Surrogate-model predictions

2H-MoS$_2$ (#194), complex of Mo-site Y and Mo-site Sn by ML-hybrid DFT (HSE06) -> binding energy of the complex (energy cost of separating the pair) for Sn$_{Mo}$′ + Y$_{Mo}$′ → (Sn$_{Mo}$–Y$_{Mo}$)′′ -0.06 eV
HfZrO$_4$ (#7), complex of Zr-site Zn and Hf-site Be, chemically ordered alloy by ML-hybrid DFT (HSE06) -> binding energy of the complex (energy cost of separating the pair) for neutral defects 1.63 eV
Si, complex of the Cu interstitial and the vacancy by ML-hybrid DFT (HSE06) (remark: shallow levels aren't counted) -> (-1/0) acceptor level above the valence band 0.66 eV
monoclinic ZrO2 (P21/c), interstitial Be next to interstitial C by ML-estimated hybrid DFT (HSE06) (remark: shallow levels aren't counted) -> (0/+2) transition level above the valence band 2.85 eV
CdTe, diffusion of interstitial Si, charge state 0 by estimated hybrid DFT (HSE06) -> migration barrier 0.55 eV
HfO2 (Pca21), F on O's site next to P on Hf's site by ML-predicted hybrid DFT (HSE06) -> binding energy of the complex (energy cost of separating the pair) for F$_{O}^{•}$ + P$_{Hf}$′ → (F$_{O}$–P$_{Hf}$)$^{×}$ 0.62 eV
4H-SiC, complex of C-site Bi and Si-site As by ML-hybrid DFT (HSE06) -> binding energy of the complex (energy cost of separating the pair) for As$_{Si}^{•}$ + Bi$_{C}^{•}$ → (As$_{Si}$–Bi$_{C}$)$^{••}$ -0.39 eV
AlAs, diffusion of interstitial Ta, charge state -1 by ML-estimated hybrid DFT (HSE06) -> migration barrier 1.76 eV
beta-Si$_3$N$_4$ (#176), complex of Si-site Zr and Si-site Ti by estimated hybrid DFT (HSE06) (remark: shallow levels aren't counted) -> (-3/-2) triple acceptor level above the valence band 5.52 eV
CuAu-I ordered InGaAs$_2$ (#115), complex of the Ga vacancy and Ga-site Hf, chemically ordered alloy by estimated hybrid DFT (HSE06) (remark: shallow levels aren't counted) -> (-1/0) acceptor level below the conduction band 0.56 eV
bixbyite In$_2$O$_3$, diffusion of interstitial W, charge state +4 by estimated hybrid DFT (HSE06) -> migration barrier 1.77 eV
Ag (Fm-3m), Sn migration by the vacancy mechanism, fcc, on Ag's site, paired with a vacancy of Ag by surrogate DFT (r2SCAN) -> migration barrier 0.63 eV